Learned estimates of DFT results.

At the ML-r2SCAN+rVV10 level, a-In0.54Ga0.18La0.14Zn0.14O1.43 (remark: a learned potential made the glass) shows a formation energy per atom of -2.07 eV per atom.
According to ML-r2SCAN+rVV10, a-Ge0.3Sb0.24Te0.46 (remark: a learned potential made the glass) has a formation energy per atom of 0.07 eV per atom.
At the ML-r2SCAN+rVV10 level, a-As0.1Te0.43Se0.47 (remark: a learned potential made the glass) shows a formation energy per atom of 0.08 eV per atom.
At the ML-r2SCAN+rVV10 level, amorphous Hf46Si21Mg21Ti12 oxide (remark: a learned potential made the glass) shows a formation energy per atom of -3.38 eV per atom.
According to ML-r2SCAN+rVV10, a-Ge0.26As0.05Sb0.23Se0.46 (remark: a learned potential made the glass) has a formation energy per atom of -0.10 eV per atom.
According to ML-r2SCAN+rVV10, a-La0.54Nb0.46O1.96 (remark: a learned potential made the glass) has a formation energy per atom of -3.40 eV per atom.
According to ML-r2SCAN+rVV10, a-In0.47Zr0.27Zn0.26O1.505 (remark: a learned potential made the glass) has a formation energy per atom of -2.31 eV per atom.
According to ML-DFT (r2SCAN), amorphous Co53B42Ta5 (remark: a learned potential made the glass) has a formation energy per atom of -0.08 eV per atom.
According to ML-DFT (r2SCAN), amorphous Cu56W44 (remark: a learned potential made the glass) has a formation energy per atom of 0.38 eV per atom.
At the ML-r2SCAN+rVV10 level, a-Al0.72Ti0.22N0.06 (ρ = 2.169 g/cm³) (remark: a learned potential made the glass) shows a formation energy per atom of -0.16 eV per atom.
According to ML-r2SCAN+rVV10, a-Zn0.73Sn0.11In0.09Ga0.07O1.19 (remark: a learned potential made the glass) has a formation energy per atom of -1.64 eV per atom.
At the ML-r2SCAN+rVV10 level, amorphous C72B15N13 at 1.951 g/cm³ (remark: a learned potential made the glass) shows a formation energy per atom of 0.23 eV per atom.
At the ML-DFT (r2SCAN) level, a-Mo0.24B0.76 (remark: a learned potential made the glass) shows a formation energy per atom of -0.04 eV per atom.
According to ML-r2SCAN+rVV10, a-La0.7Zr0.21Al0.09O1.605 (remark: a learned potential made the glass) has a formation energy per atom of -3.68 eV per atom.
According to ML-r2SCAN+rVV10, a-Ga0.57Zn0.23Sn0.14Ta0.06O1.515 (remark: a learned potential made the glass) has a formation energy per atom of -1.97 eV per atom.
At the ML-DFT (r2SCAN) level, amorphous Fe58P20B22 (remark: a learned potential made the glass) shows a formation energy per atom of -0.08 eV per atom.
At the ML-r2SCAN+rVV10 level, amorphous TiAlOx (Ti:Al = 87:13) (remark: a learned potential made the glass) shows a formation energy per atom of -3.29 eV per atom.
According to ML-DFT (r2SCAN), amorphous Fe64Si36 (remark: a learned potential made the glass) has a formation energy per atom of -0.11 eV per atom.
At the ML-DFT (r2SCAN) level, amorphous Mo59Ni21Si13Co7 (remark: a learned potential made the glass) shows a formation energy per atom of 0.06 eV per atom.
According to ML-r2SCAN+rVV10, a-Si0.2Te0.63Se0.17 (remark: a learned potential made the glass) has a formation energy per atom of -0.05 eV per atom.
At the ML-r2SCAN+rVV10 level, a-Ge0.07P0.12Se0.81 (remark: a learned potential made the glass) shows a formation energy per atom of 0.00 eV per atom.
According to ML-r2SCAN+rVV10, a-Lu0.67Si0.33O1.665 (remark: a learned potential made the glass) has a formation energy per atom of -3.49 eV per atom.
At the ML-r2SCAN+rVV10 level, a-La0.18Pd0.05Sb0.1Te0.67 (remark: a learned potential made the glass) shows a formation energy per atom of -0.53 eV per atom.
At the ML-r2SCAN+rVV10 level, a-Si–N (34 at.% Si and 66 at.% N, ρ = 2.632 g/cm³) (remark: a learned potential made the glass) shows a formation energy per atom of -0.84 eV per atom.